Estimates from a network trained on simulations (not simulated directly):

- YCrTaO6 (P42nm): ML-r²SCAN+U bandgap pressure coefficient αP 9 meV/GPa
- triclinic Al6Na8HSi6O26Br (P1): ML-r2SCAN bandgap pressure coefficient αP 57 meV/GPa
- monoclinic CrAs2O6 (C2/m): ML-r²SCAN+U bandgap pressure coefficient αP -10 meV/GPa
- GaNbCl8 (Cmcm): ML-r²SCAN+rVV10 bandgap pressure coefficient αP -71 meV/GPa
- orthorhombic ZrDy2S5 (Pnma): ML-r2SCAN (remark: 4f levels left out) bandgap pressure coefficient αP -16 meV/GPa
- orthorhombic VAg3S2Se2 (Cmm2): ML-r²SCAN+rVV10 bandgap pressure coefficient αP 25 meV/GPa
- monoclinic BSe (C2/m): ML-r²SCAN+rVV10 bandgap pressure coefficient αP -173 meV/GPa
- trigonal TiYSbO6 (P312): ML-r2SCAN bandgap pressure coefficient αP 14 meV/GPa